Properties predicted by machine learning for known or invented materials (not calculations).

CrCaPO6 in P4_2nm, for T = 300 K / ML-r2SCAN+U / percentage contribution of tunneling to thermal conductivity 19.1
La3Ir2Sn4 in C2/m / ML-r2SCAN / width of the energy range where the principal components of Re ε differ in sign 0.000 eV